Output of a DFT surrogate for possibly hypothetical materials (not simulated directly)

[ML-r2SCAN+U] BaTi8Sn7O24(10-14) (R3): ionisation energy = 5.4 eV
[ML-DFT (r2SCAN)] crystalline ZrCr on amorphous ZrO2 with 4.5 O/nm² between them (remark: a learned potential made the glass; this method failed a lab check): metal gate effective work function = 3.5 eV
[ML-hybrid DFT (HSE06)] Cd2AuAlS4 (Fmm2), Al_Au center (remark: further charges may be stable): (+/0) donor level above the valence band = 1.7 eV
[ML-r2SCAN+rVV10] B2H10W3C3N8O12 (Cc): enthalpy of formation = -1.1 eV/atom
[ML-DFT (r2SCAN)] Gd6Ta2Ge3O20 (Cmc2_1), Gd and Ge on each other's sites, charge: 0: defect formation energy E_form of a closely spaced antisite pair = 2.9 eV
[ML-r2SCAN+rVV10] Cd(0001)/ML PtTe2 junction: rigid work of separation = 0.6 J m-2
[ML-HSE06+SOC] In0.375Ga0.625As0.8125Sb0.1875/InAs0.625P0.375 on GaAs(001) (remark: this method failed a lab check): VBO (In0.375Ga0.625As0.8125Sb0.1875 relative to InAs0.625P0.375) = 0.3 eV
[ML-r2SCANh] BrGa15As15I (Pm): predicted Eg = 1.1 eV